Surrogate-model predictions

| crystal | method | remark | work of separation [J/m²] |
|---|---|---|---|
| hexagonal Mn$_{5}$Ge$_{3}$(10$\bar{1}$0)/rhombohedral AlF$_{3}$(01$\bar{1}$2) interface | estimated r2SCAN+rVV10 | this method failed a lab check: work of separation | 0.5 |
| Ir(001)/ZnAl$_{2}$O$_{4}$(001) interface | estimated r2SCAN+rVV10 | this method failed a lab check: a work of adhesion's change between two substrates | 1.2 |
| tetragonal Ta$_{2}$Ni(101)/tetragonal W$_{5}$Si$_{3}$(100) interface | estimated r2SCAN+rVV10 | - | 4.4 |
| tetragonal TbAsO$_{4}$(100)/monoclinic V$_{2}$O$_{5}$(001) interface | estimated r2SCAN+rVV10 | - | 0.6 |
| hexagonal Zr(0001)/tetragonal BaHI(001) interface | estimated r2SCAN+rVV10 | this method failed a lab check: work of separation | 0.7 |
| Ni(001)/V-terminated V$_{3}$Si(001) interface | estimated r2SCAN+rVV10 | this method has passed no lab check, and failed one on pairs that react | 5 |
| orthorhombic CaNb$_{2}$O$_{6}$(100)/cubic KH(110) interface | estimated r2SCAN+rVV10 | - | 1.2 |
| Pm-3m ZrRu(100) on P31c Ge3N4(10-10) | estimated r2SCAN+rVV10 | this method failed a lab check: work of separation | 4.2 |